{"compound": "I-43d Sc4C3(110) on Pnma TiSi(001)", "method": "ML-r2SCAN+rVV10", "minimum distance across the interface d_min [Å]": 1.95}
{"compound": "I4/mmm NbPd3(001) on P6/mmm ScB2(10-11)", "method": "ML-r2SCAN+rVV10", "minimum distance across the interface d_min [Å]": 2.14}
{"compound": "Cu3VS4(100) on top of MoO3(100)", "method": "ML-r2SCAN+rVV10", "minimum distance across the interface d_min [Å]": 1.92}
{"compound": "Na2O(111) on top of hexagonal BN(0001)", "method": "ML-r2SCAN+rVV10", "minimum distance across the interface d_min [Å]": 2.86}
{"compound": "BaAgSb(10-10) on top of Ag2BaSnSe4(001)", "method": "ML-r2SCAN+rVV10", "minimum distance across the interface d_min [Å]": 2.65}
{"compound": "Be(0001) on top of CaSnF6(01-12)", "method": "ML-r2SCAN+rVV10", "minimum distance across the interface d_min [Å]": 1.66}
{"compound": "In(101) on top of La2Zr2O7(110)", "method": "ML-r2SCAN+rVV10", "minimum distance across the interface d_min [Å]": 2.24}
{"compound": "F-43m CdS(110) on P-3m1 Ta2C(0001)", "method": "ML-r2SCAN+rVV10", "minimum distance across the interface d_min [Å]": 2.47}
{"compound": "CaCd2P2(10-11) on top of Ca4As2O(001)", "method": "ML-r2SCAN+rVV10", "minimum distance across the interface d_min [Å]": 2.75}
{"compound": "Amm2 BaTiO3(100) on R-3m B(01-12)", "method": "ML-r2SCAN+rVV10", "minimum distance across the interface d_min [Å]": 1.47}
{"compound": "cubic SrZrO3(100) on top of Sb2Se3(100)", "method": "ML-r2SCAN+rVV10", "minimum distance across the interface d_min [Å]": 2.42}
{"compound": "SrPd2(100) on top of tetragonal BaTiO3(110)", "method": "ML-r2SCAN+rVV10", "minimum distance across the interface d_min [Å]": 2.25}
{"compound": "Li(110) on top of triclinic HfZrO4(001) [baddeleyite (001)]", "method": "ML-r2SCAN+rVV10", "minimum distance across the interface d_min [Å]": 1.85}
{"compound": "Pnma Fe3C(010) on F-43m CdTe(110)", "method": "ML-r2SCAN+rVV10", "minimum distance across the interface d_min [Å]": 2.51}
{"compound": "MgO(100) on top of ZnAl2O4(110)", "method": "ML-r2SCAN+rVV10", "minimum distance across the interface d_min [Å]": 1.85}
{"compound": "P63/mmc MoS2(0001) on F-43m GaAs(100)", "method": "ML-r2SCAN+rVV10", "minimum distance across the interface d_min [Å]": 2.80}
{"compound": "ZrS(001) on top of AgIn5Se8(001)", "method": "ML-r2SCAN+rVV10", "minimum distance across the interface d_min [Å]": 2.67}
{"compound": "KDyS2(0001) on top of GaAs(110)", "method": "ML-r2SCAN+rVV10", "minimum distance across the interface d_min [Å]": 3.39}
{"compound": "AgSbF6(110) on top of rhombohedral InSe(0001)", "method": "ML-r2SCAN+rVV10", "minimum distance across the interface d_min [Å]": 2.93}
{"compound": "Cr2AlC(0001) on top of TbMg(110)", "method": "ML-r2SCAN+rVV10", "minimum distance across the interface d_min [Å]": 2.65}
{"compound": "Pnnm PtGe2(110) on P63/mmc Ru(10-10)", "method": "ML-r2SCAN+rVV10", "minimum distance across the interface d_min [Å]": 2.42}
{"compound": "Mo5Si3(101) on top of cubic PbTiO3(100)", "method": "ML-r2SCAN+rVV10", "minimum distance across the interface d_min [Å]": 1.94}
{"compound": "YPd3(100) on top of YN(100)", "method": "ML-r2SCAN+rVV10", "minimum distance across the interface d_min [Å]": 2.24}
{"compound": "Cmce BaB2Se6(001) on Fm-3m TaN(100)", "method": "ML-r2SCAN+rVV10", "minimum distance across the interface d_min [Å]": 2.57}
{"compound": "PrOCl(001) on top of CaO(100), coincidence cell 2", "method": "ML-r2SCAN+rVV10", "minimum distance across the interface d_min [Å]": 3.00}
{"compound": "BiGaO3(010) on top of Zn2SnO4(001) [spinel (100)]", "method": "ML-r2SCAN+rVV10", "minimum distance across the interface d_min [Å]": 2.02}
{"compound": "NiSi2(111) on top of LiNbO3(11-20)", "method": "ML-r2SCAN+rVV10", "minimum distance across the interface d_min [Å]": 1.69}
{"compound": "F-43m SiGe(110) on P-4m2 AlInAs2(100) [zincblende (110)], fit 2", "method": "ML-r2SCAN+rVV10", "minimum distance across the interface d_min [Å]": 2.39}
{"compound": "P42/mnm MgF2(100) on Cmcm InVO4(011)", "method": "ML-r2SCAN+rVV10", "minimum distance across the interface d_min [Å]": 1.98}
{"compound": "Pnma Sb2S3(100) on R-3m Ca2AsI(10-14), fit 2", "method": "ML-r2SCAN+rVV10", "minimum distance across the interface d_min [Å]": 2.70}
{"compound": "ferroelectric orthorhombic ZrO2(110) on top of SrCaSn(001)", "method": "ML-r2SCAN+rVV10", "minimum distance across the interface d_min [Å]": 2.27}
{"compound": "P42/mnm ZnSb2O6(101) on Fm-3m HfO2(111)", "method": "ML-r2SCAN+rVV10", "minimum distance across the interface d_min [Å]": 1.94}